# A fitted model's guesses (not first-principles results)

ML-r²SCAN predicts that monoclinic N3 Nb1 Y2(131) (space group C2/m) has a workfunction of 1.82 eV.

ML-r²SCAN gives a neutral Cs vacancy (V(Cs)) in monoclinic Cs2 F6 Ho1 K1 (space group P21/c) (in the cesium-rich limit) an E_form of 7.48 eV.

ML-r²SCAN predicts that a neutral Ba vacancy (V(Ba)) in rhombohedral Ba1 O6 Sr1 Te1 Zn1 (space group R-3) (in the barium-rich limit) has an E_form of 10.23 eV.

ML-r²SCAN predicts that monoclinic Co1 S6 Ta2 (space group Cm) has an enthalpy of formation of -0.94 eV atom⁻¹.

ML-r²SCAN+rVV10 predicts that orthorhombic Ag1 K2 Nb1 Se4(113) (space group Fddd) has an IP of 4.92 eV.

ML-r²SCAN gives tetragonal La4 Mg3 Pt1 (space group P4/mmm) an enthalpy of formation of -0.36 eV atom⁻¹.

ML-r²SCAN+rVV10 with HSE06 band edges gives Cmcm InBr(010) on P-3m1 SnS2(0001) a valence band offset Ev(InBr) − Ev(SnS2) of 2.10 eV.

ML-r²SCAN gives cubic Au1 Mg3(110) (space group Pm-3m) a specific surface energy of 0.87 J/m2.

ML-HSE06 predicts that a Li-for-Sr substitution (Li(Sr)) in tetragonal Au2 Ba1 O8 Sr4 (space group I4/mmm) (remark: further charges may be stable) has a (−/0) acceptor level above the valence band of 0.38 eV.

ML-r²SCAN+rVV10 gives monoclinic Al1 Cd1 P1 Se1 (space group C2/m) a modulus of rigidity of 26.2 GPa.

an ML model of a dielectric-dependent hybrid + spin-orbit coupling gives NaTaO3/SrTiO3 on CaZr0.75Ti0.25O3(001) (remark: this method failed a lab check) a conduction band offset Ec(SrTiO3) − Ec(NaTaO3) of -0.30 eV.

ML-r²SCAN gives monoclinic Ag1 C2 In2 N2 Si1 (space group Cm) an enthalpy of formation of -0.21 eV atom⁻¹.